Machine-learning estimates, not calculations

Calculations on vacancy-assisted diffusion of substitutional copper on titanium sites in anatase TiO2 (q = -6) with ML-r2SCAN yield a migration barrier of 2.02 eV. With ML-estimated HSE06, we obtain for a complex of zinc incorporated on the gallium sublattice and the chromium interstitial in hexagonal GaN (remark: shallow levels aren't counted) a (2+/+) level's depth below the conduction band minimum of 2.04 eV. With ML-estimated HSE06, we obtain for a complex of niobium incorporated on the lanthanum sublattice and the nickel interstitial in hexagonal La2O3 (P-3m1, No. 164) a pair binding energy (positive = bound) for neutral pair from neutral constituents of 0.74 eV. With ML-predicted HSE06, we obtain for a complex of barium incorporated on the titanium sublattice and nitrogen incorporated on the oxygen sublattice in tetragonal SrTiO3 (I4/mcm, No. 140) a pair binding energy (positive = bound) for Ba_Ti^2- + N_O^+ ⇌ (Ba_Ti–N_O)^- of 0.55 eV. With estimated HSE06, we obtain for a complex of barium incorporated on the silicon sublattice and an oxygen interstitial in low quartz (SiO2) (remark: shallow levels aren't counted) a (2-/4-) level relative to the valence band maximum of 5.68 eV. With surrogate HSE06, we obtain for a complex of carbon incorporated on the zirconium sublattice and titanium incorporated on the zirconium sublattice in m-ZrO2 a pair binding energy (positive = bound) for EF at midgap of 0.51 eV. Calculations on a complex of yttrium incorporated on the indium sublattice and the fluorine interstitial in c-In2O3 with ML-predicted HSE06 yield a pair binding energy (positive = bound) for EF at midgap of 0.5 eV. With ML-HSE06, we obtain for Ga on Hf's site next to Na on Hf's site in HfZrO4 (Pc) (an ordered alloy) a pair binding energy (positive = bound) for Ga_Hf^0 + Na_Hf^0 ⇌ (Ga_Hf–Na_Hf)^0 of 1.12 eV.